ML-r2SCAN+rVV10 predicts that NaLiN₂O₆ (P1̄) has an enthalpy of formation of -1.06 eV/atom.
ML-DFT (r2SCAN) predicts that Li2Ba6Ti16O39 (C2/m) has an enthalpy of formation of -3.33 eV/atom.
ML-r2SCAN+U gives Ti₃V₂CuN₆O₂₆ (P1̄) an enthalpy of formation of -1.42 eV/atom.
ML-DFT (r2SCAN) predicts that KBa4Hf4TaO15 (P21) has an enthalpy of formation of -3.49 eV/atom.
ML-DFT (r2SCAN) predicts that Zr₂Pt₃V₃ (Pnma) has an enthalpy of formation of -0.75 eV/atom.
ML-DFT (r2SCAN) gives CsAu(N₃)₄ (P3m1) an enthalpy of formation of 0.26 eV/atom.
ML-r2SCANh gives Rb₂ZnGe₂O₆ (C222₁) an enthalpy of formation of -1.90 eV/atom.
ML-DFT (r2SCAN) gives Li₂RuF₆ (P4₂/mnm) an enthalpy of formation of -2.58 eV/atom.